Machine-learning estimates, not calculations

Q: What does estimated r²SCAN give for Mg migration by the vacancy mechanism in ZrO2 [P42/nmc] (tetragonal, on Zr's site, paired with a vacancy of Zr, charge -6)?
A: The migration barrier is 2.56 eV.

Task: estimate the ML-predicted r²SCAN result for migration of the S interstitial in zircon-type ZrSiO4 [I41/amd, No. 141] (+2 charge state).
Answer: migration barrier 1.32 eV

Q: What does ML-r²SCAN give for the S–vacancy pair moving on the Nb sublattice in bcc niobium [Im-3m, No. 229]?
A: The migration barrier is 1.06 eV.

Task: estimate the ML-HSE result for migration of the Ti interstitial in cuprite cuprous oxide [Pn-3m, No. 224] (+1 charge state).
Answer: migration barrier 0.71 eV

Task: estimate the ML-estimated r²SCAN result for migration of the Ge interstitial in orthorhombic yttrium fluoride [Pnma, No. 62] (+2 charge state).
Answer: migration barrier 1.49 eV

Task: estimate the ML-estimated r²SCAN result for P migration by the interstitial mechanism in SiC [F-43m] (3C, charge +2).
Answer: migration barrier 2.14 eV

Q: What does ML-estimated HSE give for migration of the Fe interstitial in tetragonal tin monoxide [P4/nmm, No. 129] (+1 charge state)?
A: The migration barrier is 0.54 eV.

Task: estimate the ML-r²SCAN result for migration of the Bi interstitial in α-quartz silica [P3221, No. 154] (+1 charge state).
Answer: migration barrier 0.48 eV